Predictions of a model fitted to DFT (not first-principles results).

Calculations on orthorhombic Fe₂HfS₅ in Cmcm with ML-r2SCAN+U yield an E(next same-spin CB) − E(lowest CB) of 0.0 eV.
With ML-r²SCAN, we obtain for triclinic KLi₆Y₃RuO₁₀ in P-1 an E(next same-spin CB) − E(lowest CB) of 0.1 eV.
Calculations on monoclinic Na₂Co₂GeO₆ in C2/m with ML-r²SCAN yield an E(next same-spin CB) − E(lowest CB) of 0.1 eV.
With ML-r2SCAN+U, we obtain for MgCo(SO4)2 in C2/m an E(next same-spin CB) − E(lowest CB) of 0.7 eV.
With ML-r2SCAN+rVV10, we obtain for tetragonal ordered Cs₀.₅K₀.₅EuBi in P4mm an E(next same-spin CB) − E(lowest CB) of 0.2 eV.
With ML-r²SCAN, we obtain for tetragonal Eu₂BrClF₂ in P4mm an E(next same-spin CB) − E(lowest CB) of 0.6 eV.
Calculations on CaNi3(CO3)4 in P-1 with ML-r2SCAN+U yield an E(next same-spin CB) − E(lowest CB) of 0.0 eV.
Calculations on trigonal Ba₃Eu₂V₄CdO₁₆ in P-3 with ML-r²SCAN yield an E(next same-spin CB) − E(lowest CB) of 0.1 eV.
Calculations on monoclinic SrGePuO₅ in C2/c with ML-r²SCAN yield an E(next same-spin CB) − E(lowest CB) of 0.1 eV.
Calculations on monoclinic Li₃Sr₂US₆ in C2/m with ML-r2SCAN+rVV10 yield an E(next same-spin CB) − E(lowest CB) of 0.0 eV.
Calculations on rhombohedral Fe₄B₆O₁₂Se in R-3m with ML-r2SCAN+U yield an E(next same-spin CB) − E(lowest CB) of 0.0 eV.
Calculations on NaCoPO4 in P21/c with ML-r2SCAN+U yield an E(next same-spin CB) − E(lowest CB) of 0.0 eV.
Calculations on monoclinic TcV₂O₆ in Cm with ML-r2SCAN+U yield an E(next same-spin CB) − E(lowest CB) of 0.1 eV.
Calculations on orthorhombic Mn₂SnF₆ in Pbcm with ML-r2SCAN+U+rVV10 yield an E(next same-spin CB) − E(lowest CB) of 0.3 eV.
Calculations on CoPaO4 in P2/c with ML-r2SCAN+U yield an E(next same-spin CB) − E(lowest CB) of 0.0 eV.
With ML-r2SCAN+rVV10, we obtain for C10H8Cl2N2OSV in P-1 an E(next same-spin CB) − E(lowest CB) of 0.0 eV.